# Predictions of a model fitted to DFT

ML-HSE run on C12H8In2I4Sb6(11-1) surface (P-1), from the bulk band edges finished: VBM depth below vacuum = 5.18 eV
ML-r2SCAN+rVV10 run on yttrium copper sulfide Y3CuS2 (P4/n) (remark: without LO-TO splitting) finished: top zone-centre optical mode = 275 cm^-1
ML-r2SCAN+rVV10 with HSE06 band edges run on Pd(111) on Ca4Bi2O(001), coincidence cell 2 (remark: this method failed a lab check) finished: n-type Schottky barrier = 0.61 eV
ML-r²SCAN run on indium gallium fluoride In2GaF9 (P321) finished: optical dielectric constant = 2.17
ML-HSE06 + spin-orbit coupling run on interface of In0.5Ga0.5As0.0625Sb0.9375 with In0.4375Al0.5625As0.6875Sb0.3125, (001) orientation, at the in-plane lattice constant of In0.125Ga0.875Sb (remark: this method failed a lab check) finished: conduction band offset (In0.4375Al0.5625As0.6875Sb0.3125 relative to In0.5Ga0.5As0.0625Sb0.9375) = 0.07 eV
ML-r2SCAN+rVV10 with HSE06 band edges run on Ag2CdSnSeS3 (Cm), Te_S center, in the growth that favours it most (remark: further charges may be stable) finished: E_form (E_F at midgap) = 0.33 eV
an ML model of the study of a defect (r2SCAN+rVV10, against HSE06's band edges) run on indium(III) antimonide (P63mc), H_i center (remark: further charges may be stable) finished: defect formation energy at mid-gap under the most favorable growth conditions = 1.80 eV
ML-HSE06 + spin-orbit coupling run on interface of Cd0.375Zn0.625Te with CdTe0.375S0.625, (001) orientation, at the in-plane lattice constant of Zn0.75Cd0.25Te (remark: this method failed a lab check) finished: conduction band offset (CdS0.625Te0.375 relative to Zn0.625Cd0.375Te) = -0.83 eV